Calculated results with some random noise added

Task: estimate the approximate r2SCAN result for migration of interstitial Hf in YF3 (Pnma) (orthorhombic, charge +2) (remark: At the highest saddle the closed shell isn't the lowest electronic state).
Answer: rate-limiting migration barrier (along [0 1 0]) 0.88 eV

Task: estimate the approximate HSE06 result for the Ag_Zn-S_O complex in wurtzite ZnO.
Answer: transition level above valence band (0/-1) 1.41 eV

Task: estimate the approximate HSE06 result for a H interstitial in sphalerite ZnTe.
Answer: ε(+1/-1) referenced to the valence band edge 1.06 eV

Task: estimate the approximate HSE06 result for a complex of an extra F atom between lattice sites and one C atom in place of a host Si atom at nearest-neighbour separation in low quartz (SiO2) (remark: some electrons of C_Si–F_i(-3) may be the host's own; C_Si–F_i(-3) may not be converged; C_Si–F_i can rearrange into a lower defect; some electrons of C_Si(-2) may be the host's own; the host may rearrange around C_Si(-2); F_i can rearrange into a lower defect).
Answer: binding energy at E_F = the conduction band's bottom -0.82 eV

Task: estimate the approximate HSE06 result for the Ti_Hf substitutional defect immediately neighbouring one Lu atom in place of a host Hf atom in monoclinic HfO2 (P21/c).
Answer: 0/-1 ionization level above the VBM 0.22 eV

Q: What does approximate HSE06 give for F at an O site next to a Mg_Al substitution in θ-Al2O3 (C2/m)?
A: The energy of the +1/0 transition above the valence band top is -0.08 eV.

Q: What does approximate r2SCAN give for interstitially diffusing F carrying total charge +1 in TiO2 (I41/amd) (anatase) (remark: At the highest saddle the closed shell isn't the lowest electronic state)?
A: The migration enthalpy (within the (0 0 1) plane) is 3.05 eV.

Q: What does approximate HSE06 give for the nearest-neighbour pair of the O_C substitutional defect and one O atom in place of a host C atom in C (Fd-3m)?
A: The ε(-1/-2) − E_V is 4.83 eV.

Task: estimate the approximate HSE06 result for the Si_Al-V_O pair in rhombohedral LaAlO3.
Answer: charge-neutral pair binding energy 0.05 eV

Task: estimate the approximate HSE06 result for substitutional Ca on the Al sublattice paired with Y at an Al site in wurtzite AlN.
Answer: energy released by the reaction Ca_Al(0) + Y_Al(0) → Ca_Al–Y_Al(0) -0.07 eV

Q: What does approximate HSE06 give for the 1NN complex of Sc occupying one Hf site with the Si_Hf substitutional defect in HfZrO4 (Pc) (an ordered alloy)?
A: The equilibrium binding energy at mid-gap is 0.11 eV.

Task: estimate the approximate HSE06 result for a single As atom replacing Si paired with B at a site normally held by C at nearest-neighbour distance in 4H-SiC.
Answer: binding energy for all-neutral constituents 3.91 eV